ML estimates for known or invented materials (not first-principles results)

Crystal, Symmetry, System, Functional, Formation energy [eV]
tetragonal N4 Nb1 Ti4, "I4/m, No. 87", "v(N)[0] defect, N-rich growth conditions", ML-DFT-r2SCAN, 3.56
tetragonal C2 Ga4 Hf5 Y3 Zn1, "P4/mmm, No. 123", "v(Ga)[0] defect, Ga-rich growth conditions", ML-DFT-PBEsol, 2.90
orthorhombic O4 S1 Sr1, "Cmcm, No. 63", "v(Sr)[0] defect, Sr-rich growth conditions", ML-DFT-r2SCAN, 12.21
Sr2CuUS5, Cmc21, "neutral Sr vacancy, Sr-rich", ML-DFT-r2SCAN, 5.80
orthorhombic Cr3 Mn1 Si5, "Imma, No. 74", "v(Mn)[0] defect, Mn-rich growth conditions", ML-DFT-r2SCAN, 1.76
monoclinic B6 Ga6 Ge2 P1 Te3, "P21, No. 4", "v(B)[0] defect, B-rich growth conditions", ML-r2SCAN+rVV10, 2.25
orthorhombic Ag1 Au2 Ge6, "Immm, No. 71", "v(Ge)[0] defect, Ge-rich growth conditions", ML-DFT-r2SCAN, 0.42
orthorhombic Li1 Rb2 S4 V1, "Fddd, No. 70", "Va(S)[0] defect, S-rich growth conditions", ML-r2SCAN+rVV10, 3.26
MoNi4P, Cmcm, "neutral P vacancy, P-rich", ML-DFT-r2SCAN, 3.25
triclinic F8 Mo1 Rb1 Sn2, "P-1, No. 2", "v(F)[0] defect, F-rich growth conditions", ML-r2SCAN+U, 5.07
tetragonal Cu1 Ni14 V1, "P4/mmm, No. 123", "Va(Cu)[0] defect, Cu-rich growth conditions", ML-DFT-r2SCAN, 1.35
monoclinic S1 Sc4 Te4, "C2/m, No. 12", "v(S)[0] defect, S-rich growth conditions", ML-r2SCAN+rVV10, 4.96